Estimated by a model fitted to DFT

With ML-predicted HSE06, we obtain for Sb occupying one Al site and Sc occupying one Al site on neighbouring sites in wurtzite AlN an equilibrium binding energy at the conduction band's bottom of 0.56 eV.